amorphous 57.1Al2O3–31.9SrO–10.9Y2O3 (mol%) by an ML model of a learned potential => ρ 3.5 g/cm³
double-layer WFeTe5 by ML-r²SCAN+rVV10 (remark: this method failed a lab check) => work of adhesion 0.35 J/m²